{"formula": "C13H10N4O4", "sg": "P-1", "xc": "ML-DD-r2SCANH", "excess of the least direct gap over the band gap by DD-r2SCANH [eV]": 0.044}
{"formula": "Ba4Pu3O10", "sg": "Pmna", "xc": "ML-DD-r2SCANH with spin-orbit coupling", "excess of the least direct gap over the band gap by DD-r2SCANH [eV]": 0.024}
{"formula": "Tl2TeO4", "sg": "P-3m1", "xc": "ML-DD-r2SCANH with spin-orbit coupling", "excess of the least direct gap over the band gap by DD-r2SCANH [eV]": 0.168}
{"formula": "ZnBeS2", "sg": "I-42d", "xc": "ML-DD-r2SCANH", "excess of the least direct gap over the band gap by DD-r2SCANH [eV]": 0.000}
{"formula": "Sr16Cd2Sn14Sb2O35", "sg": "P-1", "xc": "ML-DD-r2SCANH with spin-orbit coupling", "excess of the least direct gap over the band gap by DD-r2SCANH [eV]": 0.162}
{"formula": "Y2ZrO5", "sg": "Cmcm", "xc": "ML-DD-r2SCANH with spin-orbit coupling", "excess of the least direct gap over the band gap by DD-r2SCANH [eV]": 0.098}
{"formula": "NaPbP3O9", "sg": "Pm", "xc": "ML-DD-r2SCANH with spin-orbit coupling", "excess of the least direct gap over the band gap by DD-r2SCANH [eV]": 0.105}
{"formula": "YTeF", "sg": "Pnma", "xc": "ML-DD-r2SCANH with spin-orbit coupling", "excess of the least direct gap over the band gap by DD-r2SCANH [eV]": 0.061}
{"formula": "CuGaSi2N4", "sg": "Pc", "xc": "ML-DD-r2SCANH with spin-orbit coupling", "excess of the least direct gap over the band gap by DD-r2SCANH [eV]": 0.180}
{"formula": "Ca2CrTc2O12", "sg": "P21", "xc": "ML-DD-r2SCANH with spin-orbit coupling", "excess of the least direct gap over the band gap by DD-r2SCANH [eV]": 0.009}
{"formula": "NaHfBe5N5", "sg": "P4/mmm", "xc": "ML-DD-r2SCANH", "excess of the least direct gap over the band gap by DD-r2SCANH [eV]": 0.179}
{"formula": "CeY2Al8N11", "sg": "Pc", "xc": "ML-DD-r2SCANH with spin-orbit coupling", "excess of the least direct gap over the band gap by DD-r2SCANH [eV]": 0.086}
{"formula": "Sr2Gd2O5", "sg": "Ima2", "xc": "ML-DD-r2SCANH with spin-orbit coupling", "excess of the least direct gap over the band gap by DD-r2SCANH [eV]": 0.006}
{"formula": "Y3Ge3Pt2O13", "sg": "P-31m", "xc": "ML-DD-r2SCANH with spin-orbit coupling", "excess of the least direct gap over the band gap by DD-r2SCANH [eV]": 0.084}
{"formula": "Y12Sb4Te7WO48", "sg": "Pc", "xc": "ML-DD-r2SCANH with spin-orbit coupling", "excess of the least direct gap over the band gap by DD-r2SCANH [eV]": 0.060}
{"formula": "Sr2SbN3", "sg": "C2/m", "xc": "ML-DD-r2SCANH with spin-orbit coupling", "excess of the least direct gap over the band gap by DD-r2SCANH [eV]": 0.038}